Rough figures, taken from calculations and perturbed at random

crystal, symmetry, case, method, remark, result
diamond-cubic Ge, Fd-3m, complex of As on the Ge site and N in place of one Ge atom, approximate HSE06, -, reaction energy gain for As_Ge(+1) + N_Ge(-1) → As_Ge–N_Ge(0) 0.72 eV
α-Al2O3, -, C on O's site next to interstitial H, approximate HSE06, -, binding energy (attraction positive) for C_O(-2) + H_i(+1) → C_O–H_i(-1) 4.13 eV
wurtzite GaN, P63mc, Mg_Ga-F_i pair, approximate HSE06, Mg_Ga–F_i can rearrange into a lower defect; F_i can rearrange into a lower defect, stabilization energy of the pair in Mg_Ga(-1) + F_i(-1) → Mg_Ga–F_i(-2) 0.43 eV
low quartz (SiO2), -, complex of an As_Si substitution and a vacant silicon site, approximate HSE06, -, binding energy in the neutral charge state 2.72 eV